Neither calculated nor measured, every value below is a machine-learned model's estimate of what the named method would find. Some random noise has been added.

The surrogate r2SCAN+rVV10 relaxed adhesion energy (work per area to split the interface, minimized over which surface keeps the impurity) for the Mo(110)-on-ZrO2(210) (polar orthorhombic hafnia structure) interface carrying an amount of C equivalent to 0.50 ML (remark: this method failed a lab check: a work of adhesion's change between two substrates) is about 1.3 J/m2.
When the centre in InP resulting from the capture of a single Hf interstitial by a vacant P site is treated with surrogate HSE06, the binding energy (separated minus paired, all defects neutral) is about 1.7 eV.
Surrogate HSE06 | an interstitial Ni atom immediately neighbouring Sn at a site normally held by Ga in β-Ga2O3 | pair stabilization energy (energy saved by combining two neutral defects into a neutral complex) | 0.17 eV
Entry for one Cu atom in an interstitial position attached to a vacancy whose nearest neighbours include two Be in Si: surrogate HSE06 attachment energy (one extra neutral interstitial joining a neutral cluster, positive if bound) = 2.6 eV.
For a defect pair in BeO (P63mc) with the Ni_Be substitutional defect next to Br at a site normally held by O, surrogate HSE06 gives the pair stabilization energy (energy saved by combining two neutral defects into a neutral complex) as 2.1 eV.
The table lists the surrogate r2SCAN segregation energy per atom (most stable interface position minus a position inside the semiconductor) for a single C interstitial at the Si(001) face beneath a layer of amorphous Sn0.6Zn0.4O1.6 (remark: an idealized interface; a learned potential made the glass) as about 0.2 eV.
For Zr on the Si sublattice next to substitutional La on the Si site in Si (Fd-3m), we find the surrogate HSE06 association energy (energy released on pairing, with all species neutral) to be about 2.8 eV.
For a system consisting of Zn on the Si sublattice at the amorphous Sn0.6Zn0.4O1.6/Si(001) interface (remark: an idealized interface; a learned potential made the glass), the surrogate r2SCAN bulk-to-interface transfer energy (dopant energy at the best interface site minus that in the semiconductor) is -2.0 eV.
For the Mo(110)/ZrO2(001) (tetragonal zirconia structure) interface with S at a dose of 2.2e14 cm^-2 (remark: not checked against measurements), the work of separation after relaxation expected from surrogate r2SCAN is 1.21 J/m2.
Within surrogate r2SCAN, the work of separation after relaxation for Fe2P-type Pd2Si(11-21) covered first with Cr at 1/2 monolayer coverage and then with Os(0001) (remark: not checked against measurements) comes to about 3.3 J/m2.
The table lists the surrogate HSE06 neutral-pair binding energy (positive when the pair is more stable than its separate neutral parts) for the nearest-neighbour pair of Sr at a site normally held by Ge and one Ti atom in place of a host Ge atom in germanium as 2.0 eV.
Next is IrO2(110) (rutile structure) covered first with C at a coverage of 0.47 ML and then with Ni(111) (remark: this method has passed no lab check, and failed one on pairs that react), where surrogate r2SCAN+rVV10 puts the relaxed work of separation (impurity left on the energetically preferred surface) at 2.9 J/m2.
